Surrogate-model predictions

| Crystal | Method | Remark | Work of separation [J/m²] |
|---|---|---|---|
| P4/mmm FePt(101) on Pm-3m TbMg(110) | ML-r²SCAN+rVV10 | - | 3.2 |
| thallium bromide (110) covered by Hf3AlN(021) | ML-r²SCAN+rVV10 | this method failed a lab check: work of separation | 1.2 |
| ScNiSb(100) covered by dysprosium dihydride (111) | ML-r²SCAN+rVV10 | this method failed a lab check: work of separation | 1.6 |
| R-3m B6P(0001) on R-3m NiCl2(0001) | ML-r²SCAN+rVV10 | - | 0.3 |
| Fm-3m LaSe(100) on Pnnm CaBr2(100) | ML-r²SCAN+rVV10 | this method failed a lab check: work of separation | 0.4 |
| AlInP2(001) [zincblende (100)] covered by tetrapalladium sulfide (001) | ML-r²SCAN+rVV10 | this method failed a lab check: work of separation | 2.7 |
| calcium(111) covered by zirconium carbide (100) | ML-r²SCAN+rVV10 | - | 1.7 |
| AlInAs2(100) [zincblende (110)] covered by tetragonal lead titanate (210) | ML-r²SCAN+rVV10 | - | 1 |
| pentatitanium trisilicide (10-11) covered by zinc(0001) | ML-r²SCAN+rVV10 | - | 2.8 |
| gadolinium orthogallate (100) covered by gallium phosphide (110) | ML-r²SCAN+rVV10 | - | 1.6 |
| molybdenum digermanide (100) covered by Hf2Ge(211) | ML-r²SCAN+rVV10 | - | 3.4 |
| Pm-3m LaPb3(111) on Cccm SrGa2Te4(110) | ML-r²SCAN+rVV10 | this method failed a lab check: work of separation | 0.8 |